Estimated by a model fitted to DFT

Task: estimate the estimated HSE06 result for a vacancy of C next to interstitial F in 4H-SiC [P63mc].
Answer: binding energy E_b for (V_C–F_i)²⁺ formed from V_C¹⁺ + F_i¹⁺ (isolated defects minus complex) 3.11 eV

Task: estimate the ML-predicted HSE06 result for the F-vacancy pair (F_i–V_O) in ordered Hf0.5Zr0.5O2 [Pc, No. 7] (ordered alloy phase).
Answer: binding energy E_b for neutral pair from neutral constituents (isolated defects minus complex) 3.75 eV

Task: estimate the ML-predicted HSE06 result for a vacancy of N next to a vacancy of Si in β-Si3N4 [P63/m] (remark: shallow levels aren't counted).
Answer: E(1−/0) - E_VBM 1.26 eV

Q: What does estimated HSE06 give for the Fe-Li pair (Fe_i–Li_Hf) in monoclinic hafnium oxide?
A: The binding energy E_b for neutral pair from neutral constituents (isolated defects minus complex) is 7.08 eV.

Task: estimate the surrogate HSE06 result for Cu on Ga's site next to interstitial Na in zinc-blende GaAs [F-43m].
Answer: binding energy E_b for Fermi energy at the conduction band edge (isolated defects minus complex) 0.85 eV

Task: estimate the surrogate HSE06 result for the Mn-Na pair (Mn_i–Na_Ga) in beta-gallium oxide.
Answer: binding energy E_b for Fermi energy at mid-gap (isolated defects minus complex) 2.24 eV

Task: estimate the ML-HSE06 result for the vacancy-F pair (V_Se–F_Se) in zinc-blende ZnSe.
Answer: binding energy E_b for Fermi energy at mid-gap (isolated defects minus complex) 0.06 eV

Q: What does ML-predicted HSE06 give for the W-Na pair (W_Cu–Na_Cu) in cuprite (cuprous oxide) (remark: shallow levels aren't counted)?
A: The E(1−/0) - E_VBM is 1.99 eV.

Task: estimate the ML-predicted HSE06 result for Cd on B's site next to Ge on B's site in cubic BAs [F-43m].
Answer: binding energy E_b for (Cd_B–Ge_B)¹⁺ formed from Cd_B⁰ + Ge_B¹⁺ (isolated defects minus complex) -0.02 eV

Q: What does ML-estimated HSE06 give for the Cr-Mn pair (Cr_i–Mn_Ge) in rutile germanium dioxide [P4_2/mnm, No. 136] (remark: shallow levels aren't counted)?
A: The E_CBM - E(1+/2+) is 2.09 eV.

Task: estimate the estimated HSE06 result for the Sr-B pair (Sr_In–B_In) in zinc-blende indium phosphide [F-43m, No. 216].
Answer: binding energy E_b for Fermi energy at the valence band edge (isolated defects minus complex) 0.51 eV

Q: What does ML-estimated HSE06 give for the Zn-Cl pair (Zn_Ga–Cl_N) in wurtzite gallium nitride?
A: The binding energy E_b for (Cl_N–Zn_Ga)¹⁺ formed from Cl_N²⁺ + Zn_Ga¹⁻ (isolated defects minus complex) is 1.54 eV.

Task: estimate the ML-HSE06 result for the Mg-In pair (Mg_Ti–In_Ti) in antiferrodistortive strontium titanate.
Answer: binding energy E_b for neutral pair from neutral constituents (isolated defects minus complex) 0.27 eV

Task: estimate the ML-HSE06 result for the Na-In pair (Na_i–In_La) in hexagonal lanthanum oxide [P-3m1, No. 164].
Answer: binding energy E_b for (In_La–Na_i)¹⁺ formed from In_La⁰ + Na_i¹⁺ (isolated defects minus complex) 0.38 eV

Task: estimate the ML-estimated HSE06 result for the B-Al pair (B_In–Al_In) in cubic indium oxide (remark: shallow levels aren't counted).
Answer: E(0/1+) - E_VBM 0.91 eV

Q: What does ML-HSE06 give for the F-vacancy pair (F_i–V_Ga) in cubic gallium phosphide?
A: The binding energy E_b for neutral pair from neutral constituents (isolated defects minus complex) is 2.03 eV.

Q: What does estimated HSE06 give for the vacancy-Sn pair (V_Si–Sn_Si) in alpha-quartz silica [P3_221, No. 154]?
A: The binding energy E_b for (Sn_Si–V_Si)⁰ formed from Sn_Si⁰ + V_Si⁰ (isolated defects minus complex) is 1.53 eV.

Q: What does ML-estimated r²SCAN give for migration of the Ar interstitial in zircon-type hafnium silicate [I4_1/amd, No. 141] (q=0)?
A: The migration barrier is 0.17 eV.

Task: estimate the ML-HSE06 result for the Te-Mg pair (Te_Si–Mg_Si) in diamond cubic silicon (remark: shallow levels aren't counted).
Answer: E(0/1+) - E_VBM 0.06 eV

Task: estimate the estimated r²SCAN result for migration of the I interstitial in tetragonal zirconia [P4_2/nmc, No. 137] (q=+1).
Answer: migration barrier 1.29 eV

Task: estimate the ML-HSE06 result for the P-Ga pair (P_S–Ga_Mo) in 2H-molybdenum disulfide.
Answer: binding energy E_b for Fermi energy at the valence band edge (isolated defects minus complex) 0.87 eV

Task: estimate the surrogate HSE06 result for the Nb-Ca pair (Nb_Zn–Ca_Zn) in sphalerite (zinc sulfide).
Answer: binding energy E_b for neutral pair from neutral constituents (isolated defects minus complex) 0.12 eV

Task: estimate the surrogate HSE06 result for the Ti-Al pair (Ti_W–Al_W) in 2H-tungsten diselenide.
Answer: binding energy E_b for Fermi energy at the conduction band edge (isolated defects minus complex) -1.77 eV

Q: What does ML-predicted HSE06 give for the Li-Al pair (Li_Cd–Al_Cd) in sphalerite-type cadmium telluride?
A: The binding energy E_b for (Al_Cd–Li_Cd)⁰ formed from Al_Cd¹⁺ + Li_Cd¹⁻ (isolated defects minus complex) is 0.33 eV.

Task: estimate the ML-estimated HSE06 result for Mg on Zn's site next to interstitial Cr in wurtzite ZnO [P63mc] (remark: shallow levels aren't counted).
Answer: E(0/1+) - E_VBM 2.42 eV

Task: estimate the estimated r²SCAN result for migration of the vanadium interstitial in ordered zinc-blende Si0.5Ge0.5 [F-43m, No. 216] (q=+2).
Answer: migration barrier 1.45 eV

Task: estimate the surrogate HSE06 result for B on Si's site next to interstitial Cl in Si2N2O [Cmc21] (remark: shallow levels aren't counted).
Answer: E(0/1+) - E_VBM 0.39 eV

Task: estimate the ML-predicted HSE06 result for the N-Al pair (N_i–Al_i) in wurtzite aluminum nitride [P6_3mc, No. 186] (remark: shallow levels aren't counted).
Answer: E(2+/3+) - E_VBM 0.04 eV

Task: estimate the ML-predicted HSE06 result for the Zn-Hf pair (Zn_Y–Hf_Y) in C-type yttrium oxide (remark: shallow levels aren't counted).
Answer: E(1+/2+) - E_VBM 0.62 eV

Task: estimate the estimated HSE06 result for the Cu-Be pair (Cu_In–Be_Ga) in CuAu-type In0.5Ga0.5As (ordered alloy phase) (remark: shallow levels aren't counted).
Answer: E(2−/1−) - E_VBM 0.3 eV

Task: estimate the ML-estimated r²SCAN result for the Zn–vacancy pair moving on the Ir sublattice in fcc iridium [Fm-3m, No. 225].
Answer: migration barrier 2.37 eV

Q: What does surrogate HSE06 give for the Ni-vacancy pair (Ni_i–V_O) in tetragonal rutile tin dioxide (remark: shallow levels aren't counted)?
A: The E(2+/3+) - E_VBM is 1.14 eV.